* Ba1 Rh10 Sn6 Sr1 (R-3), (10-10) slab: an ML model of the study of adsorption in HSE06 (starting from r2SCAN's structures) adsorption energy of H by HSE06 -0.92 eV